Rough figures, taken from calculations and perturbed at random

At the approximate HSE06 level, P occupying one Si site with the P-on-Si substitution as its nearest neighbour in ZrSiO4 (I41/amd) shows an energy of the +2/0 transition above the valence band top of 5 eV.

At the approximate HSE06 level, one Sn atom in place of a host Hf atom next to Mg occupying one Hf site in monoclinic HfO2 (remark: the host may rearrange around Mg_Hf–Sn_Hf(+2); the host may rearrange around Mg_Hf–Sn_Hf(+1); a lower state of Mg_Hf–Sn_Hf(+1) may be missing) shows a thermodynamic +2/+1 level above the valence band of 0.03 eV.

At the approximate HSE06 level, the 1NN complex of the Li_Zn substitutional defect with a single Ag atom replacing Zn in wurtzite ZnO shows a -1/-2 thermodynamic level below the CBM of 0.76 eV.

According to approximate HSE06, Ta replacing a Hf atom beside a Sr atom occupying a Hf site in Hf0.5Zr0.5O2 in hafnia's polar orthorhombic form, with Hf and Zr in alternate (001) planes (remark: some electrons of Sr_Hf–Ta_Hf(-5) may be the host's own; Sr_Hf–Ta_Hf(-5) may not be converged; some electrons of Ta_Hf(-3) may be the host's own) has a binding energy of the pair in charge state -5 of -0.8 eV.

According to approximate HSE06, substitutional B on the C sublattice next to a C atom at an interstitial site in 4H-SiC (remark: B_C–C_i(+1) has rearranged away from the named sites) has a binding energy (positive if they attract) (B_C(-1) + C_i(+2) → B_C–C_i(+1)) of 3.46 eV.

According to approximate HSE06, F replacing an O atom next to a vacant In site in bixbyite In2O3 (remark: the host may rearrange around F_O–v_In(+2); the host may rearrange around v_In(+1)) has an energy gain upon F_O(+1) + v_In(+1) → F_O–v_In(+2) of 0.99 eV.

At the approximate HSE06 level, Li on Al's site next to Li on Al's site in w-AlN (remark: Li_Al–Li_Al can rearrange into a lower defect) shows a pair binding energy at total charge -2 of -0.02 eV.

At the approximate HSE06 level, Be on Ga's site next to interstitial F in alpha-GaN (remark: Be_Ga–F_i can rearrange into a lower defect; F_i can rearrange into a lower defect) shows a binding energy of the -1 complex of 1.07 eV.

At the approximate HSE06 level, Zn on In's site next to a vacancy of P in zinc-blende InP (F-43m) shows a binding energy (Fermi level at mid-gap) of 1.05 eV.

At the approximate HSE06 level, O vacancy in cubic Y2O3 shows a ε(+1/0) referenced to the valence band edge of 4.16 eV.

At the approximate HSE06 level, substitutional Ga on the Sb site paired with the Sb monovacancy at nearest-neighbour distance in zinc-blende GaSb (remark: Ga_Sb–v_Sb(0) may not be converged; Ga_Sb–v_Sb can rearrange into a lower defect; Ga_Sb(0) may not be converged; v_Sb can rearrange into a lower defect) shows a Fermi-level-dependent binding energy at the valence band's top of 0.47 eV.

At the approximate HSE06 level, the F interstitial and Ge on the Si sublattice side by side in α-quartz SiO2 (P3221) (remark: Ge_Si–F_i(+1) can rearrange into a lower defect; Ge_Si–F_i can rearrange into a lower defect) shows a thermodynamic +1/0 level above the valence band of 1.54 eV.